Estimates from a network trained on simulations for known or invented materials (not calculations).

## ZnHf2Se2O6F6 (R-3)
ML-HSE06 results
estimated bandgap: 6.45 eV

## CsLaY2F10 (P21/c)
ML-HSE06 results
estimated bandgap: 9.32 eV

## monoclinic Sr2HfTiS6 (P21/c, no. 14)
ML-HSE06 results
estimated bandgap: 1.56 eV

## orthorhombic La2AgInSe5 (Pnma, no. 62)
ML-HSE06 results
estimated bandgap: 1.49 eV

## monoclinic BaMnS3 (P21/m, no. 11)
ML-HSE06 results
estimated bandgap: 0.32 eV

## RbSmTe4 (P4/nbm)
ML-HSE06 results
remark: 4f levels left out
estimated bandgap: 0.76 eV

## monoclinic Ag2O(SO4) (C2/m, no. 12)
ML-HSE06 results
estimated bandgap: 0.84 eV

## trigonal Zn5N3 (P-3m1, no. 164)
ML-HSE06 results
estimated bandgap: 0.00 eV

## orthorhombic GeF2 (germanium difluoride) (Pnma, no. 62)
ML-HSE06 results
estimated bandgap: 5.42 eV

## monoclinic Y2Cu5Bi3W10O40 (Cc, no. 9)
ML-HSE06 results
estimated bandgap: 2.49 eV

## orthorhombic CaYNi2Al4 (Amm2, no. 38)
ML-HSE06 results
estimated bandgap: 0.00 eV

## orthorhombic ZnNi4NbO8 (Fmm2, no. 42)
ML-HSE06 results
estimated bandgap: 0.58 eV

## Sc3TlGaTe (P4/nmm)
ML-HSE06 results
estimated bandgap: 0.00 eV

## Cd3Al2As2Se2S (Imm2)
ML-DD-r²SCANH with spin-orbit coupling results
estimated bandgap: 2.07 eV

## NaErSe2 (R-3m)
ML-HSE06 results
remark: 4f levels left out
estimated bandgap: 2.70 eV

## hexagonal FeRe3Ru2B9 (P63mc, no. 186)
ML-HSE06 results
estimated bandgap: 0.00 eV

## MgGaTe3 (P21/m)
ML-HSE06 results
estimated bandgap: 0.00 eV

## monoclinic NaCrSi2O6 (P21/c, no. 14)
ML-HSE06 results
estimated bandgap: 5.00 eV

## rhombohedral HgAlPTe (R3m, no. 160)
ML-HSE06 results
estimated bandgap: 0.81 eV

## Sr2AlSi2 (P42/nmc)
ML-HSE06 results
estimated bandgap: 0.00 eV

## trigonal CsSrScBr6 (P312, no. 149)
ML-HSE06 results
estimated bandgap: 4.87 eV

## triclinic BaRaSi2O6 (P1, no. 1)
ML-HSE06 results
estimated bandgap: 5.91 eV

## rhombohedral CuNb2AsS2 (R3m, no. 160)
ML-HSE06 results
estimated bandgap: 0.00 eV

## monoclinic Ti2AsSe6 (C2/m, no. 12)
ML-HSE06 results
estimated bandgap: 0.00 eV